tetragonal Mg2Ni3Sn2 in I4/mmm was studied in ML-r2SCAN, where its incompressibility equals 92 GPa.

A neutral O vacancy in Na2Al2W3TeO16 in P2 (O-rich) was studied in ML-r2SCAN, where its defect formation enthalpy ΔHf equals 1.85 eV.

tetragonal B2Co2Y in I4/mmm was studied in ML-r2SCAN, quasi-harmonic to first order, where its αV/3 at 300 K (r2SCAN) equals 7.4 ×10⁻⁶ K⁻¹.

orthorhombic NaO2 in Pbca was studied in ML-r2SCAN and HSE06, where its static εr equals 5.12.

Rb5BiW4O16 in C2/c was studied in ML-r2SCAN, where its electron effective mass m* equals 4.5 mₑ.

monoclinic Bi4Mo3O12Sr in C2 was studied in ML-HSE06, where its estimated band gap equals 0.79 eV.

The (100) surface of LiIn2Ga2As3Se2 in I-4m2 was studied in ML-r2SCAN+rVV10, where its ionization potential equals 5.32 eV.

Within ML-RPBE, the (101) face of monoclinic Ge2LaZr in P21/m is found to have a RPBE adsorption energy of N of -0.98 eV.

a-Sc0.7Zn0.3O1.35/4H-SiC was studied in ML-r2SCAN with hybrid band edges (remark: a learned potential made the glass; this method failed a lab check), where its electron barrier from 4H-SiC into Sc0.7Zn0.3O1.35 equals 0.08 eV.

The (111) face of cubic CaCr3O4 in Pm-3n (from the bulk band edges) was studied in ML-r2SCAN+U, where its ionization potential equals 3.89 eV.

rhombohedral BeCu2MgS6Sc2 in R3m was studied in ML-r2SCAN, where its hole effective mass equals 0.94 mₑ.

Within ML-r2SCAN, the (001) face of tetragonal BGeLaO5 in P4/nmm is found to have a surface energy of 0.85 J/m2.

cubic La2O3(110) with an orthorhombic Sr2PdO3(001) overlayer was studied in ML-r2SCAN+rVV10 with HSE06 band edges, where its hole barrier from Sr2PdO3 into La2O3 equals 0.95 eV.

Within ML-DD-RSH-CAM, In on Cs's site in Cs2MgCdP2 in P-4m2 (remark: further charges may be stable) is found to have a charge-state transition level (+/0) referenced to the VBM of 0.88 eV.

Pt alloyed with W (T = 650 K) was studied in ML-r2SCAN, where its ΔG_seg (bulk → GB) equals -0.03 eV.

Within ML-r2SCAN with HSE06's shift, non-crystalline K25.3Hf20.7O54 (remark: a learned potential made the glass; this method failed a lab check) is found to have an estimated optical band gap Eg from the Tauc plot of 4.80 eV.

Within ML-r2SCAN+rVV10 with HSE06 band edges, magnesium at the dysprosium position (Mg_Dy) in orthorhombic CsDySe3Zn in Cmcm (remark: further charges may be stable; 4f levels left out) is found to have a charge-state transition level (+/0) referenced to the VBM of 0.35 eV.

monoclinic Mg17Zn12 in C2 was studied in ML-r2SCAN, where its incompressibility equals 53 GPa.

Within ML-r2SCAN with hybrid band edges, a-Ti0.9Sn0.1O2/Ge (remark: a learned potential made the glass; this method failed a lab check) is found to have an electron barrier from Ge into Ti0.9Sn0.1O2 of 1.10 eV.

The (11-1) surface of PdGeSeS2 in C2/m (from the bulk band edges) was studied in ML-HSE06, where its ionization potential equals 6.36 eV.

the SrSnO3/LaScO3 heterojunction on BaSn0.5Ge0.5O3(001) was studied in an ML model of a dielectric-dependent hybrid + SOC (remark: this method failed a lab check), where its electron barrier from SrSnO3 into LaScO3 equals 2.43 eV.

monoclinic Cl6EuKMg in C2 was studied in ML-HSE06, where its estimated band gap equals 2.28 eV.

Within ML-HSE06, an oxygen-site vacancy (V_O) in trigonal OSW in P-3m1 (remark: further charges may be stable) is found to have a charge-state transition level (0/-) referenced to the VBM of 1.56 eV.

Within an ML model of a dielectric-dependent hybrid + SOC, the KNbO3/PbZrO3 heterojunction on BiAl0.25Sc0.75O3(001) (remark: this method failed a lab check) is found to have a hole barrier from KNbO3 into PbZrO3 of -0.87 eV.